Crystal  Symmetry  Case  Method  Remark  Ionization potential (IP) [eV]
gadolinium nickel yttrium oxide Gd₁₀Ni₇Y₁₂O₃₆  C2/m  (110) surface plane  ML-r²SCAN  -  3.01
Mo7CS16  Cm  (110) surface  ML-r²SCAN  -  5.34
holmium indium oxide HoInO₃  Pnma  (102) surface plane  ML-r²SCAN  4f levels left out  5.93
As₂S₃ (100)  P2₁/m  -  ML-r²SCAN+D4  -  5.65
SnGe₂O₅ (101)  P1̄  -  ML-r²SCAN  -  5.82
CdZn₂Ge₃As₂P₄ (151)  Fdd2  -  ML-r²SCAN  -  5.39
Sr₂CaAlWN₅ (11̄0)  P1̄  -  ML-r²SCAN  -  3.08
barium yttrium zinc oxide BaY₂ZnO₅  Pnma  (011) surface plane  ML-r²SCAN  -  4.60
CoSeO₂F₂ (100)  I4₁md  -  ML-r²SCAN  -  6.29
Tl2ZrSnS4  C2/c  (010) surface  ML-r²SCAN  -  4.64
calcium molybdenum oxide CaMoO₃  P1̄  (211) surface plane  ML-r²SCAN  -  3.86
BiKP₂Se₆ (0001)  R3̄  -  ML-r²SCAN+rVV10  -  5.44
calcium titanium oxide Ca₂Ti₃O₈  C2/m  (311̄) surface plane  ML-r²SCAN  -  6.75
CuGa2O2(AsO4)  C2/c  (24-1) surface  ML-r²SCAN  -  5.79
barium copper oxide BaCu₂O₄  Fmmm  (012) surface plane  ML-r²SCAN+rVV10  -  5.27
sodium niobium tungsten oxide NaNb₃W₂O₁₄  R32  (0001) surface plane  ML-r²SCAN  -  8.19